# Surrogate-model predictions for real and hypothetical materials

Calculations on La₄Au₃Zn (Pmm2, No. 25) with ML-r2SCAN yield an estimated band gap of 0.00 eV.

Calculations on Cs₂PdSn₄ (Ccce, No. 68) with ML-r2SCAN yield a compression modulus of 15.0 GPa.

Calculations on ZrMo₂N₄ (Pmmn, No. 59) with ML-r²SCAN, quasi-harmonic to first order yield a direction-averaged linear expansion coefficient αL(300 K) computed with the r2SCAN functional of 4.8 ppm/°C.

With ML-r²SCAN+rVV10 with HSE06 band edges, we obtain for Pb(111) bonded to Ta₃N₅(110) a barrier height ΦBn of 0.28 eV.

With ML-r2SCAN, we obtain for a dilute Al solute in Zr (P6₃/mmc, No. 194) a ΔH_sol (elemental solute reference) of -0.83 eV.

With ML-r²SCAN+rVV10, we obtain for Zr₃Zn₂Si₃ (Cmcm, No. 63) a compression modulus of 139 GPa.

Calculations on Zr3Cu4Si2 on SiGe(001) with ML-r²SCAN with HSE06 band edges (remark: this method failed a lab check) yield a barrier height ΦBn of 0.47 eV.

With ML-HSE06, we obtain for Cs₂LiPO₄ (Pnma, No. 62) an estimated band gap of 6.37 eV.